Estimated by a model fitted to DFT

formula; theory; remark; work of separation [J/m²]
film of Hf₃Ge(100) [P4₂/n] on BaSb₂O₆(101̄2) [P3̄1m]; surrogate r2SCAN+rVV10; this method failed a lab check: work of separation; 3.74
film of Cu₃Au(111) on YSi(010); surrogate r2SCAN+rVV10; this method has passed no lab check, and failed one on pairs that react; 2.64
Ir(111) on PbF2(111) (fluorite structure); surrogate r2SCAN+rVV10; this method failed a lab check: a work of adhesion's change between two substrates; 0.86
film of ScRh₃(110) [Pm3̄m] on LiI(100) [Fm3̄m]; surrogate r2SCAN+rVV10; this method failed a lab check: work of separation; 1.03
film of CoSn₂(110) [I4/mcm] on Ni₂B(110) [I4/mcm]; surrogate r2SCAN+rVV10; -; 3.28
film of Mo₃B₂(100) [P4/mbm] on Ti₉Se₂(010) [Pbam]; surrogate r2SCAN+rVV10; -; 3.77
film of Pd(100) [Fm3̄m] on Hf₅Ge₃(101̄1) [P6₃/mcm]; surrogate r2SCAN+rVV10; -; 4.71
film of Au(100) [Fm3̄m] on Sr₃Sn₂O₇(100) [Cmcm]; surrogate r2SCAN+rVV10; this method failed a lab check: work of separation; 0.82
film of LiZn(111) [Fd3̄m] on In(101) [I4/mmm]; surrogate r2SCAN+rVV10; -; 1.34
film of YPt₃(110) [Pm3̄m] on YMg(100) [Pm3̄m]; surrogate r2SCAN+rVV10; -; 4.41
film of Ge₂Sb₂Te₅(0001) [P3̄m1] on ZnS(110) [F4̄3m]; surrogate r2SCAN+rVV10; -; 0.27
film of Sc₂C(0001) [P3̄m1] on Au(111) [Fm3̄m]; surrogate r2SCAN+rVV10; -; 3.43